non-crystalline Ta17.2Ge5.4Ti5.4Nb2.1O69.9 was studied in ML-DFT (r2SCAN) (remark: a learned potential made the glass), where its static dielectric constant equals 17.
Within ML-DFT (r2SCAN), Ge0.32Si0.17Sb0.1Se0.41 glass (remark: a learned potential made the glass) is found to have a static dielectric constant of 15.
Ta0.21Ge0.22Te0.31Se0.26 glass was studied in ML-DFT (r2SCAN) (remark: a learned potential made the glass), where its static dielectric constant equals 19.
amorphous Nb73Hf22Ta5 oxide was studied in ML-DFT (r2SCAN) (remark: a learned potential made the glass), where its static dielectric constant equals 21.
Pb0.28Te0.35Se0.37 glass was studied in ML-DFT (r2SCAN) (remark: a learned potential made the glass), where its static dielectric constant equals 33.
Within ML-DFT (r2SCAN), As0.52Te0.21Se0.27 glass (remark: a learned potential made the glass) is found to have a static dielectric constant of 16.
Within ML-DFT (r2SCAN), amorphous Si73B27 oxynitride with 13% N (remark: a learned potential made the glass) is found to have a static dielectric constant of 4.0.
Within ML-DFT (r2SCAN), Al0.78Si0.14B0.08O1.57 glass (remark: a learned potential made the glass) is found to have a static dielectric constant of 7.5.
Within ML-DFT (r2SCAN), Si0.57Y0.29Al0.09La0.05O1.785 glass (remark: a learned potential made the glass) is found to have a static dielectric constant of 9.
zirconium lanthanum oxynitride glass (La/(Zr+La) = 0.11, N/(N+O) = 0.5) was studied in ML-DFT (r2SCAN) (remark: a learned potential made the glass), where its static dielectric constant equals 29.
silicon calcium oxynitride glass (Ca/(Si+Ca) = 0.3, N/(N+O) = 0.22) was studied in ML-DFT (r2SCAN) (remark: a learned potential made the glass), where its static dielectric constant equals 8.
amorphous Y40Ta40Al20 oxide was studied in ML-DFT (r2SCAN) (remark: a learned potential made the glass), where its static dielectric constant equals 17.
Nb0.66Y0.34O2.16 glass was studied in ML-DFT (r2SCAN) (remark: a learned potential made the glass), where its static dielectric constant equals 22.
Within ML-DFT (r2SCAN), Zr0.57Si0.23Ta0.2O2.1 glass (remark: a learned potential made the glass) is found to have a static dielectric constant of 16.
amorphous Ti43Hf21Al19Nb17 oxide was studied in ML-DFT (r2SCAN) (remark: a learned potential made the glass), where its static dielectric constant equals 21.
Al0.49B0.29Ge0.11Mg0.11O1.5 glass was studied in ML-DFT (r2SCAN) (remark: a learned potential made the glass), where its static dielectric constant equals 7.1.
Within ML-DFT (r2SCAN), amorphous As37In8Se55 (remark: a learned potential made the glass) is found to have a static dielectric constant of 14.
amorphous Al76Si19Hf5 oxide was studied in ML-DFT (r2SCAN) (remark: a learned potential made the glass), where its static dielectric constant equals 8.
Na0.2In0.11Si0.13Se0.56 glass was studied in ML-DFT (r2SCAN) (remark: a learned potential made the glass), where its static dielectric constant equals 11.
Within ML-DFT (r2SCAN), aluminum hafnium oxynitride glass (Hf/(Al+Hf) = 0.35, N/(N+O) = 0.23) (remark: a learned potential made the glass) is found to have a static dielectric constant of 13.
Within ML-DFT (r2SCAN), Ti0.5Ge0.5O2 glass (remark: a learned potential made the glass) is found to have a static dielectric constant of 13.
Within ML-DFT (r2SCAN), Si0.61Na0.24Ge0.09Y0.06O1.61 glass (remark: a learned potential made the glass) is found to have a static dielectric constant of 5.9.
Hf0.44N0.19H0.37 glass (ρ = 2.027 g/cm³) was studied in ML-DFT (r2SCAN) (remark: a learned potential made the glass), where its static dielectric constant equals 16.
Within ML-DFT (r2SCAN), Hf0.53Ta0.31Nb0.16O2.235 glass (remark: a learned potential made the glass) is found to have a static dielectric constant of 19.
Within ML-DFT (r2SCAN), Ge0.24Sb0.35S0.41 glass (remark: a learned potential made the glass) is found to have a static dielectric constant of 22.
amorphous C41Si59 at 2.487 g/cm³ was studied in ML-DFT (r2SCAN) (remark: a learned potential made the glass), where its static dielectric constant equals 14.
Within ML-DFT (r2SCAN), silicon magnesium oxynitride glass (Mg/(Si+Mg) = 0.39, N/(N+O) = 0.64) (remark: a learned potential made the glass) is found to have a static dielectric constant of 9.
germanium magnesium oxynitride glass (Mg/(Ge+Mg) = 0.29, N/(N+O) = 0.56) was studied in ML-DFT (r2SCAN) (remark: a learned potential made the glass), where its static dielectric constant equals 11.
amorphous Si60Bi26K14 oxide was studied in ML-DFT (r2SCAN) (remark: a learned potential made the glass), where its static dielectric constant equals 8.
Zn0.64Si0.2Y0.16O1.28 glass was studied in ML-DFT (r2SCAN) (remark: a learned potential made the glass), where its static dielectric constant equals 12.
Within ML-DFT (r2SCAN), amorphous Ag56Ga25Mg19 oxide (remark: a learned potential made the glass) is found to have a static dielectric constant of 14.
Within ML-DFT (r2SCAN), Si0.41Ba0.37La0.22O1.52 glass (remark: a learned potential made the glass) is found to have a static dielectric constant of 13.